Surrogate-model predictions

crystal	functional	remark	work of separation [J m⁻²]
LaCrO3 (100) [Pnma]/BaTiO3 (110) [P4mm] junction	surrogate r2SCAN+rVV10	-	3.14
rock-salt NaI (110)/tetragonal CuGaSe$_{2}$ (110)	surrogate r2SCAN+rVV10	-	0.29
Sr (111) deposited on HfSiO$_{4}$ (101) (zircon type)	surrogate r2SCAN+rVV10	this method failed a lab check: a work of adhesion's change between two substrates	1.41
NaTl-type LiGa (110)/cubic TaN (100)	surrogate r2SCAN+rVV10	-	1.66
rock-salt TbAs (100)/rock-salt LiF (100)	surrogate r2SCAN+rVV10	this method failed a lab check: work of separation	0.52
Fddd TiSi2(111) on P42/mnm MgF2(110)	surrogate r2SCAN+rVV10	this method failed a lab check: work of separation	0.29
hexagonal TlInS$_{2}$ (0001)/monoclinic HfO$_{2}$ (10-1)	surrogate r2SCAN+rVV10	-	0.33
hexagonal WC (10-11)/cubic CeO$_{2}$ (111)	surrogate r2SCAN+rVV10	this method failed a lab check: work of separation	2.64
monoclinic HfTe$_{3}$ (001)/cubic Fe (110)	surrogate r2SCAN+rVV10	-	1.61
Pt (001) deposited on TiSi$_{2}$ (111) (C49 structure)	surrogate r2SCAN+rVV10	this method has passed no lab check, and failed one on pairs that react	4.58
orthorhombic HfSi$_{2}$ (010)/cubic SrPd$_{2}$ (100)	surrogate r2SCAN+rVV10	-	3
fcc Au (100)/tetragonal MnGa (001)	surrogate r2SCAN+rVV10	-	3.54
NaTl-type LiGa (110)/monoclinic Ta$_{2}$Se$_{3}$ (10-1)	surrogate r2SCAN+rVV10	-	0.63
PrCuS2 (001) [P2_1/c]/GeTe (111) [Fm-3m] junction	surrogate r2SCAN+rVV10	-	0.56
Pm-3m MgPd(111) on P-31m Ta2N(0001)	surrogate r2SCAN+rVV10	-	3.63
tetragonal Rb$_{2}$CaH$_{4}$ (001)/orthorhombic PtGeSe (010)	surrogate r2SCAN+rVV10	-	0.32
CsCl-type LiTl (110)/tetragonal AgLaOS (001)	surrogate r2SCAN+rVV10	this method failed a lab check: work of separation	1.67
I41/amd Mo2N(001) on P-3m1 Ag2BaS2(10-11)	surrogate r2SCAN+rVV10	this method failed a lab check: work of separation	1.34
Fe (110) deposited on VSi$_{2}$ (0001) (C40 type)	surrogate r2SCAN+rVV10	this method has passed no lab check, and failed one on pairs that react	4.75
P-62m CaAgAs(10-10) on P-3m1 Mg3Nb6O11(11-20)	surrogate r2SCAN+rVV10	-	1.6
anti-ThCr2Si2-type Gd$_{2}$BiO$_{2}$ (101)/hexagonal BaAg$_{5}$ (11-21)	surrogate r2SCAN+rVV10	-	1.11
R-3 MgTiO3(01-12) on R-3m SrCN2(11-20)	surrogate r2SCAN+rVV10	-	0.98
rhombohedral KLaO$_{2}$ (10-14)/scheelite CaWO$_{4}$ (001)	surrogate r2SCAN+rVV10	-	0.78
cubic TaC (100)/cubic YSe (100)	surrogate r2SCAN+rVV10	-	1.3